{"formula": "hexagonal Ag", "sg": "P63/mmc", "case": "dilute-limit Zr incorporation", "xc": "ML-DFT-r2SCAN", "solution enthalpy referenced to the pure solute element [eV]": 0.4}
{"formula": "trigonal Ga2Sr(01-11) surface", "sg": "P-3m1", "xc": "ML-RPBE", "energy of sulfur adsorption with the revised Perdew–Burke–Ernzerhof (RPBE) functional [eV]": -1.8}
{"formula": "1L molybdenum disulfide on a tantalum disulfide electrode", "xc": "ML-r2SCAN+rVV10 with HSE06 band edges", "remark": "this method failed a lab check", "ΦBn [eV]": 1.7}
{"formula": "tetragonal AuK3O2", "sg": "P42/mnm", "case": "neutral potassium vacancy, at the K-rich extreme", "xc": "ML-DFT-r2SCAN", "formation energy [eV]": 2.6}